# Machine-learning estimates for possibly hypothetical materials

| formula | space group | system | functional | remark | result |
|---|---|---|---|---|---|
| Ba2BSb4 | C2/m | - | ML-r2SCAN | - | incompressibility 31 GPa |
| NbCoBiSbAs | F-43m | - | ML-r2SCAN+rVV10 | - | shear modulus 29 GPa |
| Cr4GaGe(210) surface | P4/mcc | - | ML-r2SCAN | - | surface formation energy 1.6 J m-2 |
| PtIrCu | P63/mmc | - | ML-r2SCAN | - | incompressibility 267 GPa |
| Ca2OS | P4/nmm | - | ML-r2SCAN | - | estimated bandgap energy 3.2 eV |
| amorphous B61Mo26Mg13 oxynitride with 20% N | - | - | ML-r2SCAN | a learned potential made the glass | low-frequency dielectric constant 8 |
| La4PtO7(201) surface | C2/m | - | ML-r2SCAN | - | IP 4.3 eV |
| HfC contact on Si (111), with segregated B | - | - | ML-r2SCAN with HSE06 band edges | this method failed a lab check | electron injection barrier 0.5 eV |
| LiIrMo3Se8(11-20) surface | P63mc | - | ML-r2SCAN+U | - | IP 5.1 eV |
| non-crystalline HfTiNbSi (atomic ratio Hf:Ti:Nb:Si = 60:17:11:12) | - | - | ML-r2SCAN | a learned potential made the glass | energy of formation from the elements -0.1 eV/atom |
| Ba3Sr2Al5Sn | P-6m2 | - | ML-r2SCAN | - | estimated bandgap energy 0.0 eV |
| NiBi3 | Cmcm | - | ML-r2SCAN | - | incompressibility 42 GPa |
| 1L-MoTe2 in contact with Zn (0001) | - | - | ML-r2SCAN+rVV10 with HSE06 band edges | this method failed a lab check | electron injection barrier 0.5 eV |
| Al–Mg–Si–O glass (26.4 at.% Al, 12.6 at.% Mg, 2.9 at.% Si and 58.1 at.% O) | - | - | ML-r2SCAN | a learned potential made the glass | estimated electronic gap counting tail states 3.9 eV |
| TiPd2 | P6222 | - | ML-r2SCAN | - | average linear thermal expansion coefficient at room temperature 12 ppm/°C |
| AlxGa1−xAs (x = 0.1875)/InxAl1−xP (x = 0.875) on GaAs(001) | - | - | ML-HSE06 + spin-orbit coupling | this method failed a lab check | VBO (Al0.1875Ga0.8125As relative to In0.875Al0.125P) 0.3 eV |
| ZnBe2O3 | I-4m2 | temperature: 300 | ML-r2SCAN+rVV10 | - | isotope-pure κph at room temperature, averaged over directions (BTE, r2SCAN) 52 W/(m K) |
| CaO2 (calcium peroxide) | C2/c | N_O center | ML-HSE06 | further charges may be stable | (+1/0) level relative to the valence band maximum 1.5 eV |
| NbB contact on 3C-SiC (110) | - | - | ML-r2SCAN with HSE06 band edges | this method failed a lab check | electron injection barrier 0.6 eV |
| ordered In0.625Ga0.25Al0.125As | I-4m2 | - | ML-HSE06 | - | estimated bandgap energy 0.8 eV |
| Na3LuSi2O7 | P63/m | Na hopping between interstitial positions, ion charge: 2, path: the easiest | ML-HSE06 on a learned potential's paths | - | activation energy for migration 0.4 eV |
| FeRu2(11-22) surface | P6/mmm | - | ML-r2SCAN | - | r2SCAN-calculated fluorine adsorption energy ΔE_F -0.9 eV |
| AsSbTe glass (atomic ratio As:Sb:Te = 6:3:91) | - | - | an ML model of a learned potential | - | density (d) 5.9 g/cm3 |
| Cd2SnGeP4 | I-4 | P vacancy | ML-DD-RSH-CAM | further charges may be stable | (0/−1) level relative to the valence band maximum 0.9 eV |
| ordered Ga0.875Al0.125As | F-43m | Ni_i center | an ML model of the study of a defect (r2SCAN+rVV10, against HSE06's band edges) | further charges may be stable | E_form (mid-gap Fermi level, growth conditions favoring the defect) 1.8 eV |
| a-SiO2/a-HfO2 (oxide layer: 75% Ca + 25% In) | - | - | ML-r2SCAN | a learned potential made the glass; this method failed a lab check; the HfO2 is largely crystalline | threshold voltage shift ΔVth -0.73 V |
| Nd4CuMn3P3O4Te | P4/nmm | calculated at 300 K | ML-r2SCAN | - | kL (no isotope scattering) 5 W/(m K) |
| AlAs1−xSbx (x = 0.4375)/Al0.75Ga0.25As0.5Sb0.5 on InP(001) | - | - | ML-HSE06 + spin-orbit coupling | this method failed a lab check | CBO (Al0.75Ga0.25As0.5Sb0.5 relative to AlAs0.5625Sb0.4375) 0.2 eV |
| C24H26N4O14Cu | P-1 | - | ML-r2SCAN+rVV10 | - | electron effective mass 16 m0 |
| MnZr2O5 | P31m | - | ML-r2SCAN+U | - | mh 10 m0 |
| TmGaF6 | I41cd | - | ML-r2SCAN | without LO-TO splitting | highest-frequency Γ mode without LO–TO splitting 630 cm⁻¹ |
| NdAsO3 | R-3c | at 300 K | ML-r2SCAN | - | kL (no isotope scattering) 2.3 W/(m K) |